Estimates, from a fitted model

Columns: ML-estimated formation enthalpy [eV/atom]; ML-estimated linear thermal expansion coefficient [10⁻⁶/K]; ML-estimated melting temperature [K]
BrGa₁₃ | -0.15 19 500
Te₁.₁₉Sn₁.₈₁O₆ | -1.6 9 1400
Cs₉PrHg₃Br₁₂Cl₆ | -1.8 33 750
SeNiSRuO₉ | -1.2 12 980
In₂CoO₄ | -1.7 8 2100
Pt3Ni2Se8 | -0.34 12 1100
Cu₆V₇ | 0.04 11 1400
Cs₂AlH₅ | -0.33 25 770
AlInS3 | -1.1 10 1200
K₃Ho₃Sb₄ | -0.9 19 1500
Zn₁₂Be₁₇O₂₉ | -2.6 6.8 1900
Y₆P₅ | -1.7 10 2500
CdH₆SO₇ | -1.3 20 660
Bi₄O₃ | -0.8 15 950
Pd4Sn | -0.43 14 1500
BF₅ | -1.9 39 150
RbZnBr₃ | -1.6 33 650
Pr₃Cd₂Fe₃Te₂S₉ | -1.3 11 1400
Ba₄OF₆ | -3.9 19 1600
TbCdBr₅ | -1.7 23 830
Tl₂SnF₄ | -2.0 27 600
Ba₂CrI₇ | -1.4 28 900
Na₃TmF₆ | -3.6 27 1200
rhombohedral SrNi(CO₃)₂ (R3̄c, No. 167) | -2.0 15 1400